| Compound | Functional | Estimated first layer's gap [eV] |
|---|---|---|
| InGaAs (In fraction 0.125)/In0.125Al0.875As0.25P0.75, pseudomorphic on InP(110) | ML-HSE06 with spin–orbit coupling | 0.52 |